Compound	Functional	Remark	Schottky barrier Φ_n [eV]
Er₃Si₅ deposited on c-BN(110)	ML-r²SCAN with HSE06 band edges	this method failed a lab check; 4f levels left out	2.63